Within ML-r2SCAN+rVV10, a (110) slab of Nd2Cr intermetallic (I4/mmm) is found to have an E_surf of 1.04 J/m2.